BSc4N3 (P6_3/mmc); ML-r²SCAN; ħω_p: 3.00 eV
TmAlIn2 (P4/nmm); ML-r²SCAN; ħω_p: 5.47 eV